# Values estimated by a neural network for known or invented materials (not first-principles results)

ML-DFT-r2SCAN run on Ba2Zn3Sb2O2 (I4/mmm) finished: mean sound speed = 2.48 km/s
ML-r2SCAN+rVV10 run on Ba2Pd (No. 186) finished: mean sound speed = 1.22 km/s
ML-r2SCAN+U run on Lu4Ru4Rh2O21 (No. 2) finished: mean sound speed = 3.27 km/s
ML-DFT-r2SCAN run on NbNi9Sn2 (P4/mmm) finished: mean sound speed = 3.46 km/s
ML-DFT-r2SCAN run on Fe6Cu6Ni17 (C2/m) finished: mean sound speed = 3.43 km/s
ML-DFT-r2SCAN run on SrHgTi2O6 (No. 63) finished: mean sound speed = 3.83 km/s
ML-DFT-r2SCAN run on BaY2Zr3NiTe2 (No. 143) finished: mean sound speed = 2.65 km/s
ML-DFT-r2SCAN run on LaBiPd2 (No. 166) finished: mean sound speed = 1.74 km/s
ML-DFT-r2SCAN run on Tm3In2BiO9 (No. 38) finished: mean sound speed = 3.01 km/s
ML-DFT-r2SCAN run on Y3Sc8SnRu4Au6 (No. 123) finished: mean sound speed = 2.45 km/s
ML-r2SCAN+rVV10 run on Ca9Sb4Te2Pb3Se16 (No. 13) finished: mean sound speed = 2.56 km/s
ML-r2SCAN+rVV10 run on BaAu2SnBi (No. 119) finished: mean sound speed = 1.45 km/s
ML-DFT-r2SCAN run on sodium technetate(VII) (NaTcO4) (No. 88) finished: mean sound speed = 2.28 km/s
ML-r2SCAN+U run on InTiF4 (No. 15) finished: mean sound speed = 2.29 km/s
ML-r2SCAN+rVV10 run on Y2OS2 (No. 164) finished: mean sound speed = 3.46 km/s
ML-DFT-r2SCAN run on Ni5Al (No. 12) finished: mean sound speed = 3.86 km/s
ML-DFT-r2SCAN run on Sr8Ag2In (C2/m) finished: mean sound speed = 1.74 km/s
ML-DFT-r2SCAN run on ThCo2Hg2 (I4/mmm) finished: mean sound speed = 1.70 km/s
ML-DFT-r2SCAN run on Ca3Nb9As18Pt6S8 (No. 139) finished: mean sound speed = 2.84 km/s
ML-DFT-r2SCAN run on Sm8SnGe3Ir6Rh2 (No. 38) finished: mean sound speed = 2.29 km/s
ML-r2SCAN+rVV10 run on Cs6SI2Cl2 (No. 12) finished: mean sound speed = 1.36 km/s
ML-DFT-r2SCAN run on Mo2V3Ge (No. 39) finished: mean sound speed = 4.05 km/s
ML-DFT-r2SCAN run on MgRh2Al2 (No. 127) finished: mean sound speed = 3.48 km/s
ML-DFT-r2SCAN run on Y2Ir4Ge3Sn (P-4m2) finished: mean sound speed = 2.24 km/s